# Output of a DFT surrogate for known or invented materials

When RbCs₃(SeS₄)₂ (space group #164) is calculated with ML-r2SCAN meta-GGA, the effective mass (holes) is 2.7 m_e.
When BaC6Al4 (space group P-6m2) is calculated with ML-r2SCAN meta-GGA, the shear elastic modulus is 85 GPa.
We ran ML-r2SCAN meta-GGA on SrMgTa₂O₇ (space group #2) (remark: without LO-TO splitting) and found that its highest Γ-point phonon frequency is 893 cm⁻¹.
When antisite selenium on the scandium sublattice in LiScSe₂ (space group #33) is calculated with ML-r2SCAN+rVV10 with HSE06 band edges (remark: further charges may be stable), the charge-state transition level (+1/0) referenced to the VBM is 1.1 eV.
When Os(0001) on Y2SiO5(−111) (X2 oxyorthosilicate structure) is calculated with ML-r2SCAN+rVV10 with HSE06 band edges, the ΦBn is 3.3 eV.
We ran ML-HSE06 hybrid DFT on Al on Mg's site in Mg5Se4S (space group R3m) (remark: further charges may be stable) and found that its charge-state transition level (+1/0) referenced to the VBM is 3.4 eV.
We ran ML-r2SCAN+rVV10 on the TiRe(110)/La₂Pd₂O₅(100) interface (remark: this method failed a lab check) and found that its W_sep is 3.1 J/m².
We ran an ML model of the study of adsorption in HSE06 (starting from r2SCAN's structures) on the (0001) surface of Ca₂RhC₂ (space group #164) and found that its HSE06-calculated hydrogen adsorption energy ΔE_H is -0.5 eV.